Estimated by a model fitted to DFT

Crystal, Functional, Work of separation [J/m²]
film of P4/mmm SrNb4O6(001) on Im-3m Li(110), ML-predicted r2SCAN+rVV10, 1.51
film of P6_3/mmc RhTe(10-10) on Pm-3m NiAl(110), ML-predicted r2SCAN+rVV10, 1.95